Q: What does ML-r2SCAN give for tetragonal CaCoRuC2 in I4/mmm, tetragonal?
A: The plasma energy ħω_p is 3.6 eV.

Q: What does ML-r2SCAN give for orthorhombic Ca4Rh3Cu in Pmm2, orthorhombic?
A: The plasma energy ħω_p is 2.9 eV.

Task: estimate the ML-r2SCAN result for orthorhombic La2ScCr2GaC2 in Cmm2, orthorhombic.
Answer: plasma energy ħω_p 1.8 eV

Task: estimate the ML-r2SCAN result for monoclinic La3Rh8Ge3 in C2/m, monoclinic.
Answer: plasma energy ħω_p 2.6 eV

Task: estimate the ML-r2SCAN result for Sr4Zn3 in P6/mmm.
Answer: plasma energy ħω_p 3.1 eV

Q: What does ML-r2SCAN give for Ba6Al3As3Rh2 in Pmm2?
A: The plasma energy ħω_p is 2.0 eV.

Q: What does ML-r2SCAN give for GaInZn in Imma?
A: The plasma energy ħω_p is 8.6 eV.

Task: estimate the ML-r2SCAN result for rhombohedral ErCeGe in R-3, rhombohedral.
Answer: plasma energy ħω_p 1.4 eV